Estimated by a model fitted to DFT

{"compound": "HfO2", "space_group": "Pca21", "system": "C on O's site next to Cd on Hf's site", "method": "ML-estimated HSE06", "binding energy of the complex ((C_O-Cd_Hf) (q = 0) formed from C_O (q = +2) + Cd_Hf (q = -2), positive means attraction) [eV]": 1.8}
{"compound": "4H-SiC", "space_group": "P63mc, #186", "system": "magnesium–silicon defect pair (MgSi–SiC)", "method": "ML-predicted HSE06", "binding energy of the complex (neutral defects, positive means attraction) [eV]": 1.42}